Approximate values from a learned model for materials that may not exist.

When a Ca monovacancy in CaSnSe3 (No. 148) (Δμ at the growth limit of lowest defect ΔHf) is calculated with ML-r2SCAN+rVV10 with HSE06 band edges (remark: further charges may be stable), the formation energy with the Fermi level at midgap is 1.23 eV.